Predictions of a model fitted to DFT for real and hypothetical materials (not calculations).

We ran ML-r²SCAN+rVV10 on C2/c Rb2PaF7(001) on P42/mmc PtS(101) (remark: this method failed a lab check) and found that its work of separation is 0.56 J/m².